Ca$_{5}$Au$_{2}$/CdTe (110) Schottky junction
functional: ML-r2SCAN meta-GGA
interface energy: -2.02 J/m²

CoAl/AlGaSb$_{2}$ (001) Schottky junction
functional: ML-r2SCAN meta-GGA
interface energy: 1.23 J/m²

NbIr/ZnO (0001) Schottky junction
functional: ML-r2SCAN meta-GGA
interface energy: -0.87 J/m²

YC$_{2}$/InAs (001) Schottky junction
functional: ML-r2SCAN meta-GGA
interface energy: -0.32 J/m²

ZrNi$_{2}$Ga/AlSb (001) Schottky junction
functional: ML-r2SCAN meta-GGA
interface energy: 0.43 J/m²

WSi2 on Ge(001)
functional: ML-r2SCAN meta-GGA
interface energy: 1.92 J/m²

PtZn/AlAs (001) Schottky junction
functional: ML-r2SCAN meta-GGA
interface energy: 0.60 J/m²

Pd$_{2}$Ga/3C-SiC (001) Schottky junction
functional: ML-r2SCAN meta-GGA
interface energy: 1.33 J/m²

PtZn/6H-SiC (0001) Schottky junction
functional: ML-r2SCAN meta-GGA
interface energy: 1.22 J/m²

LaB6 on ZnSe(001)
functional: ML-r2SCAN meta-GGA
interface energy: 0.48 J/m²

V$_{2}$AlC/AlN (10-10) Schottky junction
functional: ML-r2SCAN meta-GGA
interface energy: 2.21 J/m²

NbGe2 on c-BN(110)
functional: ML-r2SCAN meta-GGA
interface energy: 3.77 J/m²

CoSn$_{2}$/BeTe (001) Schottky junction
functional: ML-r2SCAN meta-GGA
interface energy: 0.57 J/m²

VRh/O-terminated diamond (001) Schottky junction
functional: ML-r2SCAN meta-GGA
interface energy: -3.57 J/m²

YB2 on H-terminated diamond(110)
functional: ML-r2SCAN meta-GGA
interface energy: 0.92 J/m²

PdSn$_{3}$/CdSe (000-1) Schottky junction
functional: ML-r2SCAN meta-GGA
interface energy: 0.44 J/m²

Mo/Ga$_{2}$AsSb (110) Schottky junction
functional: ML-r2SCAN meta-GGA
interface energy: 1.22 J/m²

W$_{5}$Si$_{3}$/Si (001) Schottky junction, with interfacial In
functional: ML-r2SCAN meta-GGA
interface energy: 1.52 J/m²

ScAl$_{3}$/ZnO (000-1) Schottky junction
functional: ML-r2SCAN meta-GGA
interface energy: -5.23 J/m²

HfNi$_{2}$Ga/diamond (001) Schottky junction
functional: ML-r2SCAN meta-GGA
interface energy: 3.75 J/m²

Pb/AlP (110) Schottky junction
functional: ML-r2SCAN meta-GGA
interface energy: 0.93 J/m²

PdAs$_{2}$/ZnO (000-1) Schottky junction
functional: ML-r2SCAN meta-GGA
interface energy: 1.46 J/m²

Zr$_{5}$Ge$_{3}$/GaN (000-1) Schottky junction
functional: ML-r2SCAN meta-GGA
interface energy: 0.81 J/m²

CaAg/InP (110) Schottky junction
functional: ML-r2SCAN meta-GGA
interface energy: -1.07 J/m²

CaAg/InGaP$_{2}$ (001) Schottky junction
functional: ML-r2SCAN meta-GGA
interface energy: -1.17 J/m²

Zr$_{2}$Rh/InGaAs$_{2}$ (001) Schottky junction
functional: ML-r2SCAN meta-GGA
interface energy: -0.48 J/m²

ReSi/AlN (0001) Schottky junction
functional: ML-r2SCAN meta-GGA
interface energy: 2.33 J/m²

MoN/BAs (001) Schottky junction
functional: ML-r2SCAN meta-GGA
interface energy: -2.52 J/m²

PdSn/β-Ga$_{2}$O$_{3}$ (-201) Schottky junction
functional: ML-r2SCAN meta-GGA
interface energy: 1.41 J/m²

Sc$_{3}$In/4H-SiC (000-1) Schottky junction
functional: ML-r2SCAN meta-GGA
interface energy: 0.37 J/m²

Hf$_{2}$Si/β-Ga$_{2}$O$_{3}$ (100) Schottky junction
functional: ML-r2SCAN meta-GGA
interface energy: -2.87 J/m²

Yb3Si5 on BAs(001)
functional: ML-r2SCAN meta-GGA
interface energy: 0.31 J/m²